Within ML-r²SCAN, a (001)-oriented Ca2Fe9Se13 surface in C2/m is found to have a work function φ of 5.08 eV.
Within an ML model of a dielectric-dependent hybrid + spin-orbit coupling, LaLuO3/LaScO3 on LaScO3(001) (remark: this method failed a lab check) is found to have a barrier height for electrons going from LaLuO3 to LaScO3 of -0.81 eV.
Mg2Zr3SiAs3 in P1 was studied in ML-r²SCAN, where its estimated bandgap energy equals 0.00 eV.
Ag2NiVS4 in P-42m was studied in ML-r2SCAN and r2SCAN+rVV10, where its electronic contribution to the dielectric constant equals 6.96.
Within ML-r2SCAN with HSE06 band edges, O_{H} in CaZn(AsO4)H in C2/c (in the growth that favours it most) (remark: further charges may be stable) is found to have a formation energy ΔEf with the Fermi level at the center of the bandgap of 1.82 eV.
Zn0.9375Mg0.0625Se/MgS0.625Se0.125Te0.25 on GaAs(001) was studied in ML-HSE06 + spin-orbit coupling (remark: this method failed a lab check), where its barrier height for holes going from Zn0.9375Mg0.0625Se to MgS0.625Se0.125Te0.25 equals 0.04 eV.
Within ML-r2SCAN+rVV10, Tm4Np3Te6 in Pmm2 (remark: without LO-TO splitting) is found to have a top zone-centre optical mode of 160 cm^-1.
Within ML-HSE06 + spin-orbit coupling, MgS/Si0.125Ge0.875 on Si(001) (remark: this method failed a lab check) is found to have a barrier height for electrons going from MgS to Si0.125Ge0.875 of -0.38 eV.
Within ML-HSE06, C24SeS2N6F21 in Pc is found to have an estimated bandgap energy of 1.31 eV.
In_{N} in InP2O2N3 in P2_1/c was studied in ML-HSE06 (remark: further charges may be stable), where its (0/-) charge transition level above the VBM equals 2.95 eV.
ScAg2 in Cmcm was studied in ML-r²SCAN, where its shear modulus G equals 38.3 GPa.
Within an ML model of an optimally tuned hybrid with spin-orbit coupling, Na3Y2USe6 in P-1 is found to have an estimated bandgap energy of 1.58 eV.
a film of tetragonal Sr4P2O (001) on cubic CsF (100) was studied in ML-r2SCAN+rVV10 (remark: this method failed a lab check), where its separation work equals 0.56 J m⁻².
Within ML-HSE06, YLaO3 in Pnma is found to have an electronic contribution to the dielectric constant of 4.02.
W (110) deposited on lithiophosphate-type Li3PO4 (010) was studied in ML-r2SCAN+rVV10 with HSE06 band edges, where its Schottky barrier height for electrons equals 3.84 eV.
a (10-14)-oriented CaSiN2 surface in R-3m was studied in ML-r²SCAN, where its E_vac − E_VBM equals 3.43 eV.
BL Nb2MoS6 was studied in ML-r2SCAN+rVV10 (remark: this method failed a lab check), where its interfacial work of separation equals 0.372 J m⁻².
Within ML-HSE06 + spin-orbit coupling, the Al0.3125In0.6875P–In0.8125Al0.1875As0.875P0.125 heterointerface, coherently strained to (001)-oriented AlAs0.375Sb0.625 (remark: this method failed a lab check) is found to have a barrier height for holes going from In0.6875Al0.3125P to In0.8125Al0.1875As0.875P0.125 of -0.26 eV.
Ni2HfAl in P6_3/mmc was studied in ML-r²SCAN, where its estimated bandgap energy equals 0.00 eV.
Within ML-r²SCAN, a (021)-oriented Ni3In6Pb surface in Pmmn is found to have a surface energy γ of 0.74 J m⁻².
monolayer WSSe (Se side down) on Cu3Au(111) was studied in ML-r2SCAN+rVV10, where its energy per unit area to separate the interface into unrelaxed slabs equals 0.65 J m⁻².
Pmc21 InGaN2(100) [wurtzite (11-20)] on P21/m TiS3(10-1) was studied in ML-r2SCAN+rVV10 with HSE06 band edges, where its barrier height for holes going from InGaN2 to TiS3 equals -0.66 eV.
Within ML-r2SCAN and r2SCAN+rVV10, C8H10N2O3 in Cc is found to have an electronic contribution to the dielectric constant of 2.86.
VReN in P6_3mc was studied in ML-r²SCAN, where its shear modulus G equals 181 GPa.
Within ML-r2SCAN with HSE06's shift, B0.49Al0.35Li0.16O1.34 glass (remark: a learned potential made the glass; this method failed a lab check) is found to have an estimated Tauc band gap of 6.93 eV.
V_{Cl} in Fr2RbGdCl6 in Fm-3m was studied in ML-r2SCAN+rVV10 with HSE06 band edges (remark: further charges may be stable), where its (+/0) charge transition level above the VBM equals 4.70 eV.
Within ML-HSE06 + spin-orbit coupling, the ZnTe–AlSb0.25As0.75 heterointerface, coherently strained to (001)-oriented GaSb (remark: this method failed a lab check) is found to have a barrier height for electrons going from ZnTe to AlAs0.75Sb0.25 of -0.60 eV.
a (100)-oriented Ba9Mn2Zn7Pt9 surface in C2/m was studied in ML-r²SCAN, where its surface energy γ equals 0.56 J m⁻².
Within an ML model of the study of adsorption in HSE06+D4 (starting from r2SCAN's structures), a (010)-oriented Ni2Al2Ge2O9 surface in C2/c is found to have an energy of adsorption of NH3 from the D4-corrected HSE06 hybrid functional of -1.75 eV.
Cl on O's site in CaNb2O4 in Pbcm (in the growth that favours it most) was studied in ML-r2SCAN with HSE06 band edges (remark: further charges may be stable), where its formation energy ΔEf with the Fermi level at the center of the bandgap equals 2.60 eV.
Sc_{Li} in LiAlMo3O8 in P3m1 (in the growth that favours it most) was studied in ML-r2SCAN with HSE06 band edges (remark: further charges may be stable), where its formation energy ΔEf with the Fermi level at the center of the bandgap equals 0.94 eV.
Within ML-r2SCAN, quasi-harmonic to first order, La8BiN5 in C2/c is found to have a r²SCAN orientation-averaged coefficient of linear thermal expansion at room temperature of 9.6 10⁻⁶/K.